These calculated values have been blurred a little, so none is exact

A defect pair of an aluminum vacancy and a fluorine substitutional on oxygen (V_Al–F_O) in rhombohedral perovskite LaAlO₃ was studied in approximate hybrid DFT (HSE06) (remark: the host may rearrange around F_O–v_Al(+1)), where its E_CBM - E(+1/-2) equals 4.16 eV. A defect pair of an oxygen vacancy and a boron substitutional on magnesium (V_O–B_Mg) in MgO (magnesium oxide) was studied in approximate hybrid DFT (HSE06) (remark: B_Mg–v_O can rearrange into a lower defect), where its E_CBM - E(+3/+2) equals 3.82 eV. A defect pair of an oxygen self-interstitial and a titanium substitutional on indium (Oᵢ–Ti_In) in bixbyite In₂O₃ (Ia3̄) was studied in approximate hybrid DFT (HSE06), where its E_CBM - E(+1/-1) equals 0.69 eV. Within approximate hybrid DFT (HSE06), a defect pair of a nitrogen substitutional on carbon and a chlorine substitutional on carbon (N_C–Cl_C) in 4H-SiC is found to have an E_CBM - E(+2/+1) of 0.75 eV. A defect pair of a gallium substitutional on aluminum and a calcium substitutional on aluminum (Ga_Al–Ca_Al) in AlN (aluminum nitride) was studied in approximate hybrid DFT (HSE06), where its E_CBM - E(+1/0) equals 5.45 eV. A defect pair of a silicon substitutional on hafnium and an aluminum substitutional on hafnium (Si_Hf–Al_Hf) in ferroelectric orthorhombic HfO₂ was studied in approximate hybrid DFT (HSE06) (remark: the host may rearrange around Al_Hf–Si_Hf(+1)), where its E_CBM - E(+1/0) equals 5.53 eV. Within approximate hybrid DFT (HSE06), a defect pair of a hafnium substitutional on silicon and a carbon substitutional on oxygen (Hf_Si–C_O) in α-quartz SiO₂ (P3₂21) (remark: C_O–Hf_Si(+4) can rearrange into a lower defect; C_O–Hf_Si(+4) has rearranged away from the named sites; C_O–Hf_Si(+4) may not be converged; C_O–Hf_Si(+3) has rearranged away from the named sites; C_O–Hf_Si(+3) may not be converged; the host may rearrange around C_O–Hf_Si(+3); the host may rearrange around C_O–Hf_Si(+4)) is found to have an E_CBM - E(+4/+3) of 7.31 eV. Within approximate hybrid DFT (HSE06), a defect pair of a strontium substitutional on zirconium and a strontium substitutional on zirconium (Sr_Zr–Sr_Zr) in baddeleyite (ZrO₂) (remark: the host may rearrange around Sr_Zr–Sr_Zr(-2)) is found to have an E_CBM - E(-2/-4) of 3.26 eV.